{"formula": "amorphous Au71Ni23Zr6", "xc": "ML-DFT (r2SCAN)", "remark": "a learned potential made the glass", "E_form [eV/atom]": -0.09}
{"formula": "melt-quenched amorphous 81.6SiO2-10.2BaO-6.1TiO2-2B2O3 (mol%)", "xc": "ML-r²SCAN+rVV10", "remark": "a learned potential made the glass", "mass density ρm [g/cm3]": 2.66}
{"formula": "V3Ir/GaN(10-10) contact", "xc": "ML-r²SCAN with HSE06 band edges", "remark": "this method failed a lab check", "Schottky barrier height for electrons [eV]": 0.75}
{"formula": "Mo2Fe2LaSr3O12", "sg": "P-4", "xc": "ML-hybrid DFT (HSE06)", "estimated band gap [eV]": 0.60}
{"formula": "amorphous B0.7Be0.3O1.35 on 4H-SiC", "xc": "ML-r²SCAN with hybrid band edges", "remark": "a learned potential made the glass; this method failed a lab check", "conduction-edge offset (barrier for electrons) [eV]": 3.09}
{"formula": "Al3Sc5", "sg": "I4/mmm", "xc": "ML-DFT (r2SCAN)", "heat of formation [eV/atom]": -0.35}
{"formula": "AlOsNb6", "sg": "Pm-3", "xc": "ML-DFT (r2SCAN)", "heat of formation [eV/atom]": -0.28}
{"formula": "In2ZnTeSe3", "sg": "P1", "case": "substitutional Li on the Zn site", "xc": "ML-hybrid DFT (HSE06)", "remark": "further charges may be stable", "charge-state transition level (0/-) referenced to the VBM [eV]": 0.12}
{"formula": "Cu4Cd2TaO8", "sg": "P-1", "xc": "ML-DFT (r2SCAN)", "remark": "without LO-TO splitting", "highest optical phonon frequency at Γ [cm^-1]": 742}
{"formula": "Si0.58Zn0.42O1.58 glass", "xc": "ML-DFT (r2SCAN)", "remark": "a learned potential made the glass", "DC dielectric constant": 6.59}
{"formula": "AcAlN2", "sg": "P21/c", "case": "interstitial Ac", "xc": "ML-r²SCAN with HSE06 band edges", "remark": "further charges may be stable", "charge-state transition level (0/-) referenced to the VBM [eV]": 2.98}
{"formula": "Ti4BaGe2O13", "sg": "R-3m", "xc": "ML-DFT (r2SCAN)", "effective hole mass [m0]": 3.2}